Surrogate-model predictions

Compound  Functional  Remark  Result
VB2(10-12) [P6/mmm] on top of Sr2Nb5O9(001) [P4/mmm]  ML-r²SCAN+rVV10  -  work of separation (WoS) 2.9 J/m²
Hf3Si2(110) [P4/mbm] on top of TaN(10-10) [P-6m2]  ML-r²SCAN+rVV10  -  work of separation (WoS) 4.1 J/m²
Ag(100) [Fm-3m] on top of YB6(111) [Pm-3m]  ML-r²SCAN+rVV10  -  work of separation (WoS) 1.5 J/m²
Hf3Si2(100) [P4/mbm] on top of BaNbO3(100) [Pm-3m]  ML-r²SCAN+rVV10  -  work of separation (WoS) 2.4 J/m²
Pt2Si(100) [I4/mmm] on top of SrMoO4(001) [I4_1/a]  ML-r²SCAN+rVV10  this method failed a lab check: work of separation  work of separation (WoS) 0.6 J/m²
Pm-3m LaPb3(110) on R-3m Th3N4(0001)  ML-r²SCAN+rVV10  this method failed a lab check: work of separation  work of separation (WoS) 1.2 J/m²
P-3m1 Ta2C(10-10) on Fm-3m ZrN(100)  ML-r²SCAN+rVV10  -  work of separation (WoS) 3.7 J/m²
Pd2Si(11−21)/Pb(111) interface  ML-r²SCAN+rVV10  this method has passed no lab check, and failed one on pairs that react  interfacial cleavage energy 1.6 J/m²
YB2(11-20) [P6/mmm] on top of CoAl(110) [Pm-3m]  ML-r²SCAN+rVV10  -  work of separation (WoS) 2.9 J/m²
Cu(110) [Fm-3m] on top of 4H SiC(0001)A  ML-r²SCAN+rVV10  this method failed a lab check: work of separation  work of separation (WoS) 3.7 J/m²
Cu2ZnSnSe4(100) [I-4] on top of BeTe(100) [F-43m]  ML-r²SCAN+rVV10  -  work of separation (WoS) 1.3 J/m²
K(111) [Im-3m] on top of NbIr(101) [P4/mmm]  ML-r²SCAN+rVV10  -  work of separation (WoS) 1.1 J/m²
Fe(100) [Im-3m] on top of CuGaS2(110) [I-42d]  ML-r²SCAN+rVV10  this method failed a lab check: work of separation  work of separation (WoS) 1.9 J/m²
corundum-structured Ga2O3(0001)/Re(0001) interface  ML-r²SCAN+rVV10  this method failed a lab check: a work of adhesion's change between two substrates  interfacial cleavage energy 1.4 J/m²
NbAs(103) [I4_1md] on top of ScB2(11-20) [P6/mmm]  ML-r²SCAN+rVV10  -  work of separation (WoS) 2.6 J/m²
SrMg2N2(0001) [P-3m1] on top of CuInO2(01-12) [R-3m]  ML-r²SCAN+rVV10  -  work of separation (WoS) 1.2 J/m²